{"compound": "β-In0.25Ga1.75O3/β-Ga2S3 on β-In0.5Ga1.5O3(010)", "method": "an ML model of a dielectric-dependent hybrid + SOC", "remark": "this method failed a lab check", "hole barrier from the first layer into the second [eV]": -0.24}
{"compound": "PbSnO3/Sr0.5Ba0.5TiO3 interface, strained to KTaO3 (001)", "method": "an ML model of a dielectric-dependent hybrid + SOC", "remark": "this method failed a lab check", "hole barrier from the first layer into the second [eV]": 0.21}
{"compound": "BaTiO3/LaY0.5Al0.5O3 interface, strained to PrScO3 (001)", "method": "an ML model of a dielectric-dependent hybrid + SOC", "remark": "this method failed a lab check", "hole barrier from the first layer into the second [eV]": 0.37}
{"compound": "β-Al0.75In0.5Ga0.75O3/β-Ga1.75Al0.25O3 interface, strained to β-Al0.5In0.25Ga1.25O3 (−201)", "method": "an ML model of a dielectric-dependent hybrid + SOC", "remark": "this method failed a lab check", "hole barrier from the first layer into the second [eV]": 0.28}